Machine-learning estimates for materials that may not exist (not simulated directly)

BaMgB2O5 (#1) by ML-r2SCAN shifted to the HSE06 gap => lowest photon energy with direct absorption coefficient α<sub>dir</sub> ≥ 10 μm⁻¹ 7.84 eV
Ca<sub>2</sub>HfO<sub>4</sub> (Pbam), N-for-O substitution, under the most favorable growth conditions for the defect by ML-r2SCAN with HSE06 band edges (remark: further charges may be stable) => defect formation energy at the valence band maximum (q = -1) 4.03 eV
Sr<sub>3</sub>La<sub>2</sub>Bi<sub>4</sub> (P2<sub>1</sub>/c) by ML-r2SCAN+rVV10 shifted to the HSE06 gap => n(0) 3.73
Cu<sub>2</sub>MgSiTeS<sub>3</sub> (Cm) by ML-DFT-r2SCAN => vib. free energy (50 K) 39.9 meV/atom
Cs<sub>2</sub>BaPb<sub>2</sub>S<sub>4</sub> (C2/m) by ML-r2SCAN+rVV10 => estimated electronic band gap E<sub>g</sub> with SOC included 1.36 eV
Sc2MoO6 (Cmce) by ML-DFT-r2SCAN => effective hole mass for density of states calculations 2.37 mₑ
Hf<sub>3</sub>ZrC<sub>2</sub>Se<sub>2</sub> (P3m1) by ML-DFT-r2SCAN => ε<sub>2</sub>^inter(2 eV) 12.3
Ba3Mo2IrWAu6 (R3m) by ML-DFT-r2SCAN => ε<sub>2</sub>^inter(1 eV) 23.9
Rb<sub>5</sub>Sn<sub>2</sub>O<sub>4</sub> (P-1) by ML-DFT-r2SCAN => m<sub>e</sub>* (DOS) 4.2 mₑ
Ag3IrI6 (#14) by ML-DFT-r2SCAN => bandgap (r2SCAN, SOC not included) 1.34 eV
Ba<sub>3</sub>V<sub>3</sub>N<sub>7</sub> (P2/c), for T = 300 K by ML-DFT-r2SCAN => lattice thermal conductivity 2.82 W m⁻¹ K⁻¹
SnH<sub>5</sub>C<sub>2</sub>PO<sub>3</sub> (Cc) by ML-r2SCAN+rVV10 => m<sub>e</sub>* (DOS) 2.9 mₑ
Ba2RaV3TeW2O18 (P-1) by ML-DFT-HSE06 => R (below E<sub>g</sub>) 0.106
SnNbIr2 (P-1) by ML-DFT-r2SCAN => volume-specific absorption cross-section σ<sub>abs</sub>/V of a small sphere in H₂O (400–700 nm) 9.2 μm²/μm³
LaFe3C3 (Cm) by ML-r2SCAN+rVV10 => ρ 6.83 g/cm^3
SrRh4 (I4/mmm) by ML-DFT-r2SCAN => bulk modulus divided by modulus of rigidity 2.43